Estimated by a model fitted to DFT

I4/mcm CuAl2(101) on Fm-3m PrN(100) was studied in estimated r2SCAN+rVV10 (remark: this method failed a lab check: work of separation), where its work of interfacial separation equals 1.56 J/m^2.

the rhombohedral PdCoO$_2$(01-15)/L21 Co$_2$MnSn(111) interface was studied in estimated r2SCAN+rVV10, where its work of interfacial separation equals 3.71 J/m^2.

Within estimated r2SCAN+rVV10, Pbcn MgNb2O6(010) on R-3m LaSb5O12(10-14) is found to have a work of interfacial separation of 0.56 J/m^2.

the tetragonal barium orthostannate (001)/NaCl-type lutetium nitride (100) interface was studied in estimated r2SCAN+rVV10, where its work of interfacial separation equals 0.67 J/m^2.